Calculated results with some random noise added

zinc-blende ZnSe, Hᵢ-Al_Zn associate by approximate DFT-HSE06 → binding energy (Fermi level at the valence band maximum, positive = bound) -0.52 eV